Estimated by a model fitted to DFT

Crystal; Symmetry; Case; Theory; Remark; Result
HfO2; Pca21; nearest-neighbor pair of interstitial manganese and substitutional fluorine on the oxygen sublattice; estimated HSE06; shallow levels aren't counted; thermodynamic charge transition level (-2/-3) from the valence band 5.74 eV
3C-SiC; -; In at a site normally held by Si next to a single Al atom replacing C; ML-HSE06; shallow levels aren't counted; ε(+1/0) referenced to the valence band edge 0.92 eV
silicon; -; substitutional Pd on the Si sublattice next to a Zr_Si substitution; ML-HSE06; shallow levels aren't counted; (+2/+1) level measured from the valence band maximum 0.05 eV
h-BN; -; F_N-Mo_B pair; estimated HSE06; shallow levels aren't counted; ε(+1/0) − E_V 3.45 eV